ML estimates

| Compound | Space group | System | Theory | Remark | Result |
|---|---|---|---|---|---|
| tetragonal SnFeCs2O4 | I-42m | - | ML-r2SCAN+rVV10 | - | bulk modulus 56 GPa |
| orthorhombic Au4Pd3Cr | Immm | - | ML-r2SCAN | - | plasma frequency 4.13 eV |
| trigonal Sn2MgY3 | P-3m1 | - | ML-r2SCAN, quasi-harmonic to first order | - | mean linear thermal expansion at 300 K by r2SCAN 13.1 10⁻⁶/K |
| tetragonal MnCu2GeS4 | I-42m | - | ML-r2SCAN | without LO-TO splitting | top optical phonon 368 cm-1 |
| orthorhombic Al2BaO4 | Pbcn | - | ML-r2SCAN | - | static permittivity 10.8 |
| orthorhombic BaAsS | Pnma | - | ML-r2SCAN | - | mean electron mass 0.49 m_e |
| monoclinic Ru4Cr2ScMg | P2/m | - | ML-r2SCAN | - | shear modulus 87 GPa |
| NbB2 on H-terminated diamond(111) | - | - | ML-r2SCAN | - | interface energy 1.29 J/m² |
| (011)-oriented orthorhombic Zr2CoTa2B2 surface | Cmmm | - | ML-r2SCAN | - | surface energy 2.68 J/m2 |
| (100)-oriented cubic VLi3Te4 surface | P-43m | - | ML-r2SCAN+rVV10 | - | ionization energy 4.64 eV |
| a-WO3–Al2O3 (67.5 mol% WO3, 32.5 mol% Al2O3) | - | - | ML-r2SCAN | a learned potential made the glass | static dielectric constant 7.9 |
| Ca3SiI2 | Immm | (010) surface | ML-r2SCAN | - | surface energy 0.30 J/m2 |
| a-Mg0.63Hf0.37O0.8N0.38 | - | - | ML-r2SCAN+rVV10 | a learned potential made the glass | formation energy -2.59 eV/atom |
| GaPd2 | P-3m1 | (01-11) surface | ML-r2SCAN | - | work function 4.74 eV |
| 1L-WS2 in contact with Nb2CS2 | - | - | ML-r2SCAN+rVV10 | - | unrelaxed work of separation 0.33 J/m² |
| Na7Cd5 | C2/m | - | ML-r2SCAN+rVV10 | - | bulk modulus 19.3 GPa |
| orthorhombic InIr3 | Pmma | - | ML-r2SCAN | - | bulk modulus 261 GPa |
| (0001)-oriented trigonal Be2Ti9Ta3N4 surface | P-3m1 | - | ML-r2SCAN | - | work function 4.55 eV |
| amorphous Ga70N30 at 2.391 g/cm³ | - | - | ML-r2SCAN+rVV10 | a learned potential made the glass | formation energy -0.15 eV/atom |
| a-La18Hf7N20H55 (at.%, 2.261 g/cm3) | - | - | ML-r2SCAN+rVV10 | a learned potential made the glass | formation energy -1.05 eV/atom |
| a-Se70Si30 | - | - | ML-r2SCAN | a learned potential made the glass | static dielectric constant 5.75 |
| Zr2Pt2Zn3 | C2/m | - | ML-r2SCAN, quasi-harmonic to first order | - | mean linear thermal expansion at 300 K by r2SCAN 10.9 10⁻⁶/K |
| hexagonal Ga6Ti7B28 | P6/m | - | ML-r2SCAN | - | shear modulus 134 GPa |
| amorphous Mn71Hf29 oxide | - | - | ML-r2SCAN | a learned potential made the glass | static dielectric constant 13.5 |